SnCu4Ag [F-43m], (111) surface / an ML model of the study of adsorption in HSE06+D4 (starting from r2SCAN's structures) / ΔE_ads of S (HSE06-D4) -1.33 eV